1. CaAu2Ru (R-3m): ML-r2SCAN meta-GGA ρ_0λ product 20 ×10⁻¹⁶ Ω m²
2. Al4Fe10Si4N (P63/mcm): ML-r2SCAN meta-GGA ρ_0λ product 32 ×10⁻¹⁶ Ω m²
3. BaGa4Ge3 (C2): ML-r2SCAN meta-GGA ρ_0λ product 43 ×10⁻¹⁶ Ω m²
4. La2CuGa (Fmmm): ML-r2SCAN meta-GGA ρ_0λ product 20 ×10⁻¹⁶ Ω m²
5. Y9In3Mo2Ru (P2/m): ML-r2SCAN meta-GGA ρ_0λ product 39 ×10⁻¹⁶ Ω m²
6. Sc3Ni13Zn2 (P6/mmm): ML-r2SCAN meta-GGA ρ_0λ product 14 ×10⁻¹⁶ Ω m²
7. Sr6In2Pd2Rh (P2/m): ML-r2SCAN+rVV10 ρ_0λ product 35 ×10⁻¹⁶ Ω m²
8. SeRuPO (P2/m): ML-r2SCAN meta-GGA ρ_0λ product 28 ×10⁻¹⁶ Ω m²
9. Sr2RhAg2 (C2/m): ML-r2SCAN meta-GGA ρ_0λ product 27 ×10⁻¹⁶ Ω m²
10. Rh2Nb9 (C2/m): ML-r2SCAN meta-GGA ρ_0λ product 12 ×10⁻¹⁶ Ω m²
11. Nb12Ir5In (Immm): ML-r2SCAN meta-GGA ρ_0λ product 19 ×10⁻¹⁶ Ω m²
12. Sr3Ru3GeP2 (P-62m): ML-r2SCAN meta-GGA ρ_0λ product 25 ×10⁻¹⁶ Ω m²